Surrogate-model predictions

We ran ML-predicted r2SCAN+rVV10 on cubic NbC (100)/C15 YPt<sub>2</sub> (111) and found that its work of separation is 2.58 J/m². We ran ML-predicted r2SCAN+rVV10 on Pd (111) bonded to Nb<sub>2</sub>C (01−12) (anti-CdI2 structure) (remark: this method has passed no lab check, and failed one on pairs that react) and found that its work of separation is 4.09 J/m². When WC-type MoP (10-11)/cubic TaN (100) is calculated with ML-predicted r2SCAN+rVV10, the work of separation is 3.31 J/m². We ran ML-predicted r2SCAN+rVV10 on Pm-3m Ti3InN(110) on Cmcm LaRh(111) and found that its work of separation is 3.06 J/m². We ran ML-predicted r2SCAN+rVV10 on cubic ScAl<sub>3</sub> (100)/tetragonal AgIn<sub>5</sub>Se<sub>8</sub> (001) (remark: this method failed a lab check: work of separation) and found that its work of separation is 1.24 J/m². We ran ML-predicted r2SCAN+rVV10 on rock-salt HoS (100)/trigonal Ti<sub>3</sub>O (10-10) and found that its work of separation is 2.12 J/m². When monoclinic ZnAs<sub>2</sub> (100)/spinel MgIn<sub>2</sub>S<sub>4</sub> (100) is calculated with ML-predicted r2SCAN+rVV10, the work of separation is 0.9 J/m². We ran ML-predicted r2SCAN+rVV10 on cubic ScB<sub>12</sub> (110)/cubic Gd<sub>2</sub>O<sub>3</sub> (110) (remark: this method failed a lab check: work of separation) and found that its work of separation is 2.48 J/m². When cubic LaSe (100)/ε-Cu<sub>15</sub>Si<sub>4</sub> (100) is calculated with ML-predicted r2SCAN+rVV10, the work of separation is 1.7 J/m². When tetragonal BaNb<sub>7</sub>O<sub>9</sub> (001)/orthorhombic ThS<sub>2</sub> (100) is calculated with ML-predicted r2SCAN+rVV10 (remark: this method failed a lab check: work of separation), the work of separation is 1.05 J/m². We ran ML-predicted r2SCAN+rVV10 on cubic LaPd<sub>3</sub> (100)/orthorhombic PbZrO<sub>3</sub> (001) (remark: this method failed a lab check: work of separation) and found that its work of separation is 2.35 J/m². We ran ML-predicted r2SCAN+rVV10 on hexagonal CrSb (10-10)/orthorhombic SrSnO<sub>3</sub> (001) (remark: this method failed a lab check: work of separation) and found that its work of separation is 1.73 J/m². We ran ML-predicted r2SCAN+rVV10 on hcp Er (10-10)/trigonal Ta<sub>2</sub>C (0001) and found that its work of separation is 3.5 J/m². When hexagonal PdTe (10-10)/orthorhombic CaTiO<sub>3</sub> (010) is calculated with ML-predicted r2SCAN+rVV10 (remark: this method failed a lab check: work of separation), the work of separation is 0.47 J/m². When orthorhombic Ni<sub>3</sub>B (001)/tetragonal FePd (001) is calculated with ML-predicted r2SCAN+rVV10, the work of separation is 5.04 J/m². We ran ML-predicted r2SCAN+rVV10 on orthorhombic Mo<sub>2</sub>C (010)/cubic RuAl (110) and found that its work of separation is 4.45 J/m². We ran ML-predicted r2SCAN+rVV10 on cubic Cu<sub>3</sub>Au (111)/fluorite-type PtIn<sub>2</sub> (110) and found that its work of separation is 2.28 J/m². We ran ML-predicted r2SCAN+rVV10 on cementite-type Cr<sub>3</sub>C (001)/tetragonal MoSi<sub>2</sub> (001) and found that its work of separation is 4.79 J/m². When tetragonal PtS (101)/monoclinic LaNbO<sub>4</sub> (110) is calculated with ML-predicted r2SCAN+rVV10, the work of separation is 0.7 J/m². We ran ML-predicted r2SCAN+rVV10 on hexagonal PdTe (10-10)/cubic Ca<sub>3</sub>SnO (110) (remark: this method failed a lab check: work of separation) and found that its work of separation is 1.33 J/m². We ran ML-predicted r2SCAN+rVV10 on P4/mmm NbIr(110) on Pm-3m SrHg(110) and found that its work of separation is 2.29 J/m². When hexagonal CaAgAs (10-10)/hexagonal Li<sub>3</sub>As (0001) is calculated with ML-predicted r2SCAN+rVV10, the work of separation is 1.25 J/m². We ran ML-predicted r2SCAN+rVV10 on hexagonal WB<sub>2</sub> (0001)/cubic HfB<sub>12</sub> (111) and found that its work of separation is 8.5 J/m². When cubic KZnF<sub>3</sub> (110)/tetragonal PbTiO<sub>3</sub> (100) is calculated with ML-predicted r2SCAN+rVV10, the work of separation is 1.16 J/m². When tetragonal V<sub>3</sub>B<sub>2</sub> (201)/cubic Pd<sub>3</sub>Sn (100) is calculated with ML-predicted r2SCAN+rVV10, the work of separation is 4.27 J/m². We ran ML-predicted r2SCAN+rVV10 on Fd-3m LiZn(100) on P63/mmc MgMoN2(10-12) (remark: this method failed a lab check: work of separation) and found that its work of separation is 2.23 J/m². We ran ML-predicted r2SCAN+rVV10 on Mg(0001) on MoN(10−11) (δ-MoN structure) (remark: this method has passed no lab check, and failed one on pairs that react) and found that its work of separation is 2.39 J/m². When orthorhombic Fe<sub>3</sub>C (110)/hexagonal Na<sub>3</sub>Sb (0001) is calculated with ML-predicted r2SCAN+rVV10 (remark: this method failed a lab check: work of separation), the work of separation is 0.97 J/m². We ran ML-predicted r2SCAN+rVV10 on tetragonal Cu<sub>2</sub>ZnSiTe<sub>4</sub> (103)/tetragonal AgGaSe<sub>2</sub> (103) and found that its work of separation is 0.86 J/m². When Pm-3m SrHg(100) on P-3m1 Ta2C(01-11) is calculated with ML-predicted r2SCAN+rVV10, the work of separation is 1.93 J/m². We ran ML-predicted r2SCAN+rVV10 on orthorhombic Nb<sub>5</sub>B<sub>6</sub> (010)/cubic SiC<sub>2</sub>N<sub>4</sub> (110) (remark: this method failed a lab check: work of separation) and found that its work of separation is 2.07 J/m². We ran ML-predicted r2SCAN+rVV10 on trigonal Ho<sub>2</sub>O<sub>2</sub>Se (0001)/tetragonal GeO<sub>2</sub> (101) and found that its work of separation is 1.52 J/m².